Task: estimate the ML-DFT-r2SCAN result for ZrO2 covered by crystalline HfAlN2 (remark: a learned potential made the glass).
Answer: unrelaxed work of adhesion 3.55 J m-2

Task: estimate the ML-DFT-r2SCAN result for the point defect Va_W^0 in V2W4Si5 (space group Ibam) (under tungsten-rich conditions).
Answer: defect formation enthalpy ΔHf 1.00 eV

Task: estimate the ML-r2SCAN+rVV10 with HSE06 band edges result for Al (100) on Th2N2Te (101) (remark: this method failed a lab check).
Answer: n-type barrier height 1.22 eV

Q: What does ML-DFT-r2SCAN give for Os4BiReTi3Zr3 (space group Pmmm)?
A: The bulk modulus K is 201 GPa.

Task: estimate the ML-DFT-r2SCAN result for amorphous Mg49Zr34Pb17 (remark: a learned potential made the glass).
Answer: volumetric mass density 5.17 g/cm3

Task: estimate the ML-r2SCAN+rVV10 result for amorphous Ge29S71 (remark: a learned potential made the glass).
Answer: Young's modulus E 12.7 GPa

Q: What does ML-DFT-r2SCAN give for the (100) surface plane of FeMnNb (space group Amm2)?
A: The E_ads of H2O (r2SCAN) is -0.93 eV.

Q: What does ML-DFT-r2SCAN give for the (01-1) surface plane of W8ScBa7O32 (space group P1)?
A: The specific surface energy is 0.45 J m-2.

Q: What does ML-PBEsol+U give for VMgF6 (space group C2/m) (remark: without LO-TO splitting)?
A: The maximum zone-center phonon frequency (no LO-TO splitting) is 675 cm^-1.

Task: estimate the ML-r2SCAN+rVV10 result for a TiSe2 contact to 1L-antimonene.
Answer: rigid work of separation 0.26 J m-2

Q: What does ML-r2SCAN with HSE06 band edges give for a film of Cr3Ge on 6H-SiC (0001) (remark: this method failed a lab check)?
A: The n-type barrier height is 0.88 eV.

Task: estimate the ML-DFT-r2SCAN result for amorphous Al44Ti40Hf16 oxide (remark: a learned potential made the glass).
Answer: static relative permittivity 17.2

Task: estimate the ML-DFT-r2SCAN result for Ta2RuO6 (space group P42/mnm).
Answer: rigidity modulus 90 GPa

Q: What does ML-DFT-r2SCAN give for Si3Sn3Ge6Au8 (space group F-43m)?
A: The plasma frequency ωp is 3.59 eV.

Q: What does ML-DFT-r2SCAN give for dysprosium oxysulfide (space group P1) (at T = 300 K)?
A: The lattice thermal conductivity κ_pure of isotopically pure material is 10.1 W/m·K.

Task: estimate the ML-DFT-r2SCAN result for Rh8Ba7NaTe8O48 (space group C2).
Answer: bulk modulus K 95 GPa

Q: What does ML-r2SCAN+rVV10 give for Cu4GeP8 (space group I41/a)?
A: The αV/3 at 300 K is 10.3 ×10⁻⁶ K⁻¹.

Task: estimate the ML-r2SCAN+rVV10 result for the (2-1-11) surface plane of Ti6OC2 (space group P-31m).
Answer: workfunction 3.96 eV

Task: estimate the ML-r2SCAN+rVV10 result for amorphous Sb48Ge9S34Te9 (remark: a learned potential made the glass).
Answer: volumetric mass density 4.90 g/cm3

Task: estimate the ML-DFT-r2SCAN result for C9H10O4 (space group P1).
Answer: average lattice thermal conductivity κL at 300 K without isotope scattering (Boltzmann transport equation, r2SCAN) 1.59 W/m·K

Q: What does an ML model of the study of adsorption in HSE06+D4 (starting from r2SCAN+rVV10's structures) give for the (110) surface plane of PdCs8I6 (space group Fdd2)?
A: The CO adsorption energy (HSE06+D4) is -0.88 eV.

Q: What does ML-DFT-r2SCAN give for ZnCaF4 (space group I41/a)?
A: The hole mass is 9.3 mₑ.

Q: What does ML-DFT-r2SCAN give for amorphous 34.6Al2O3-22.8P2O5-42.5SiO2 (mol%) (remark: a learned potential made the glass)?
A: The static relative permittivity is 4.88.

Task: estimate the ML-r2SCAN with HSE06's shift result for amorphous 82HfO2-18TiO2 (mol%) (remark: a learned potential made the glass; this method failed a lab check).
Answer: estimated optical band gap Eg from the Tauc plot 4.33 eV